Calculated results with some random noise added

approximate r2SCAN gives W migration by the vacancy mechanism in TaC (Fm-3m) (rock-salt, on Ta's site, paired with a vacancy of Ta) an energy barrier for diffusion (excluding formation) (in all three dimensions) of 5.22 eV.